These calculated values have been blurred a little, so none is exact.

At the approximate r²SCAN+rVV10 level, the work of separation for hexagonal NbN(101̄0)/KPrS₂(101̄4) (remark: this method failed a lab check: work of separation) is 0.51 J/m².
The approximate r2SCAN prediction for the segregation energy (from the interior of In0.5Ga0.5P) of substitutional Mn on the Ga or In site at the In₀.₅Ga₀.₅P/GaAs(001) heterointerface (1.56×10¹⁴ atoms/cm²) is about 0.01 eV.
[approximate r²SCAN+rVV10 with HSE06 band edges] The conduction offset (film less substrate) for Fm-3m NiO(100) on F-43m ZnSe(100) is 1.2 eV.
The approximate HSE06 value of the binding energy (positive if they attract) (Si_C(0) + Si_C(+1) → Si_C–Si_C(+1)) for Si on C's site next to Si on C's site in 4H-SiC (P63mc) is 0.75 eV.
